A fitted model's guesses for known or invented materials

Task: estimate the ML-r2SCAN result for CaAgPb (P-6m2).
Answer: average linear thermal expansion coefficient at 300 K 19.5 10⁻⁶/K

Task: estimate the ML-r²SCAN+rVV10 result for CuZn (110)/OsO2 (110) (rutile structure) (remark: this method failed a lab check).
Answer: interfacial work of separation 2.02 J/m²

Task: estimate the ML-r2SCAN result for Ce4Zn23Ni4Pd2 (P422).
Answer: formation energy -0.35 eV per atom

Q: What does ML-DD-RSH-CAM give for the point defect Sr_Zr in Mg4ZrN4 (P-1) (remark: further charges may be stable)?
A: The (+/0) CTL above the VBM is 0.94 eV.

Task: estimate the ML-r2SCAN result for Ba2PtSnO6 (Fm-3m) (remark: without LO-TO splitting).
Answer: highest phonon wavenumber at q = 0 (without LO–TO splitting) 720 cm^-1

Task: estimate the ML-r²SCAN+rVV10 result for Fm-3m PtSn2(110) on I-42d CuInSe2(110) (remark: this method failed a lab check).
Answer: interfacial work of separation 0.76 J/m²

Q: What does ML-r²SCAN+rVV10 with HSE06 band edges give for the point defect N_S in BiInTeS2 (P2_1/m) (remark: further charges may be stable)?
A: The (0/-) CTL above the VBM is 0.15 eV.

Q: What does ML-r²SCAN+rVV10 on a learned potential's paths give for lead diffusing interstitially in Sr3PbSe4 (P4_2mc) (ion charge: 2, path: the easiest)?
A: The diffusion barrier is 0.58 eV.

Q: What does ML-r²SCAN+rVV10 with HSE06 band edges give for rhombohedral Al2O3 (01-12) covered by monoclinic As2S3 (010)?
A: The VBO (As2S3 relative to Al2O3) is 1.72 eV.

Q: What does ML-r²SCAN with HSE06 band edges give for the point defect Si_N in Hf2(CN2)N2 (P-3m1) (remark: further charges may be stable)?
A: The (0/-) CTL above the VBM is 2.20 eV.

Task: estimate the ML-r2SCAN result for Ag/Mo site exchange in MoAg3 (Pm-3m) (charge: 0).
Answer: formation energy of a close antisite pair 0.81 eV

Task: estimate the ML-PBEsol result for the (100) surface of Ag2CuZn (Pmmm).
Answer: work function 4.56 eV

Q: What does ML-r²SCAN+rVV10 give for monoclinic SrGeO3 (10-1) on top of tetragonal AgLaOS (102) (remark: this method failed a lab check)?
A: The interfacial work of separation is 0.87 J/m².

Q: What does ML-r²SCAN+rVV10 give for CoNb2S4 (Pnnm) (remark: without LO-TO splitting)?
A: The highest phonon wavenumber at q = 0 (without LO–TO splitting) is 423 cm^-1.

Task: estimate the ML-r2SCAN result for a-Al2O3 with a crystalline Ru3MoN4 overlayer (remark: a learned potential made the glass; this method failed a lab check).
Answer: effective metal work function 4.23 eV

Q: What does ML-r²SCAN with HSE06's shift give for amorphous Ga50Ge21Sb29 (remark: a learned potential made the glass; this method failed a lab check)?
A: The estimated optical band gap E_g from the Tauc plot is 0.49 eV.